formula & theory & remark & result \\
\hline
Cu(111) with a KHgF₃(110) overlayer & ML-r2SCAN+rVV10 & this method failed a lab check & interface separation energy 1.48 J m⁻² \\
bilayer SnF4 & ML-r2SCAN+rVV10 & this method failed a lab check & separation work 0.472 J m⁻² \\